Estimated by a model fitted to DFT

Formula  Space group  System  Functional  Remark  Result
monoclinic Ga₂O₃  -  pair made of an Ag atom occupying a Ga lattice site and a Si atom occupying a Ga lattice site  surrogate HSE06  shallow levels aren't counted  ε(2+/+) − E_v 0.35 eV
MgO  Fm-3m  Cl on O's site next to interstitial Na  estimated HSE06  -  binding energy E_b (neutral pair from neutral constituents, positive = bound) -0.07 eV
o-HfO₂  Pca2₁  pair made of a N atom occupying an O lattice site and a Te atom occupying an O lattice site  ML-estimated HSE06  shallow levels aren't counted  ε(3+/+) − E_v 1.96 eV
4H-SiC  -  pair made of an Al atom occupying a Si lattice site and a Ge atom occupying a C lattice site  estimated HSE06  -  binding energy E_b (neutral pair from neutral constituents, positive = bound) 0.89 eV
ZnTe  F-43m  La on Zn's site next to W on Zn's site  ML-estimated HSE06  shallow levels aren't counted  ε(+/0) − E_v 1.72 eV
As1 Ga1  -  pair made of a S atom occupying an As lattice site and a Ta atom occupying a Ga lattice site  ML-estimated HSE06  -  binding energy E_b (neutral pair from neutral constituents, positive = bound) 0.38 eV
diamond-cubic Ge  Fd-3m  N on Ge's site next to interstitial Cl  surrogate HSE06  -  binding energy E_b (E_F at the CBM, positive = bound) 1.8 eV
α-quartz GeO₂  P3₁21  pair made of an Al atom occupying a Ge lattice site and a Ba atom occupying a Ge lattice site  surrogate HSE06  -  binding energy E_b (neutral pair from neutral constituents, positive = bound) 1.69 eV
alpha-Al2O3  R-3c  In on Al's site next to Mn on Al's site  surrogate HSE06  -  binding energy E_b (neutral pair from neutral constituents, positive = bound) 0.13 eV
Al1 N1  -  pair made of a Mn atom occupying an Al lattice site and a P atom occupying a N lattice site  estimated HSE06  -  binding energy E_b (Mn_Al⁰ + P_N⁰ -> (Mn_Al–P_N)⁰, positive = bound) 0.84 eV
HfSiO4  I41/amd  Zr on Si's site next to interstitial H  ML-predicted HSE06  shallow levels aren't counted  ε(+/-) − E_v 4.54 eV
cubic CaF₂  -  pair made of a Lu atom occupying a Ca lattice site and an O atom occupying a F lattice site  ML-HSE06  -  binding energy E_b (neutral pair from neutral constituents, positive = bound) 5.75 eV
β-Si₃N₄  -  pair made of a P atom occupying a N lattice site and an Y atom occupying a Si lattice site  ML-predicted HSE06  shallow levels aren't counted  ε(-/3-) − E_v 5.6 eV
O1 Zn1  -  pair made of a P atom occupying a Zn lattice site and a N interstitial  ML-HSE06  shallow levels aren't counted  ε(2+/0) − E_v 2.18 eV
Ga1 N1  -  pair made of a C atom occupying a N lattice site and a Cl atom occupying a N lattice site  ML-predicted HSE06  -  binding energy E_b (C_N⁻ + Cl_N²⁺ -> (C_N–Cl_N)⁺, positive = bound) 1 eV
ZnSe  F-43m  F migration by the vacancy mechanism, zinc-blende, on Se's site, paired with a vacancy of Se, charge +1  ML-predicted r2SCAN  -  migration barrier 2.08 eV
Cd1 Te1  -  Inᵢ diffusion, q=+3  surrogate r2SCAN  -  migration barrier 1.05 eV
C  Fd3̄m  pair made of a Fe substitutional and a H interstitial  ML-predicted HSE06  -  binding energy E_b (neutral pair from neutral constituents, positive = bound) 1.65 eV
c-BN  -  pair made of a Ga atom occupying a B lattice site and a Co interstitial  ML-estimated HSE06  -  binding energy E_b (Ga_B⁰ + Coᵢ²⁺ -> (Ga_B–Coᵢ)²⁺, positive = bound) 0.12 eV
monoclinic ZrO₂  -  pair made of a Ca atom occupying a Zr lattice site and a Sn atom occupying a Zr lattice site  ML-HSE06  shallow levels aren't counted  ε(0/2-) − E_v 1.38 eV
ceria (CeO₂)  -  pair made of an In atom occupying a Ce lattice site and a Sn atom occupying a Ce lattice site  ML-estimated HSE06  -  binding energy E_b (In_Ce⁺ + Sn_Ce⁰ -> (In_Ce–Sn_Ce)⁺, positive = bound) 0.51 eV
rhombohedral LaAlO₃  -  pair made of a Ca atom occupying an Al lattice site and a Ti atom occupying an Al lattice site  surrogate HSE06  -  binding energy E_b (E_F at the VBM, positive = bound) -0.11 eV
tetragonal SrTiO₃  -  pair made of a Hf atom occupying a Ti lattice site and a Sr-on-O antisite  ML-HSE06  shallow levels aren't counted  ε(4+/2+) − E_v 2.24 eV
O2 Ti1  P4₂/mnm  Yᵢ diffusion, rutile, q=+3  ML-r2SCAN  -  migration barrier 1.15 eV